{"formula": "orthorhombic titanium cobalt silicide (TiCoSi3)", "sg": "#65", "xc": "ML-r²SCAN", "electron-phonon resistivity at 300 K [μΩ cm]": 40}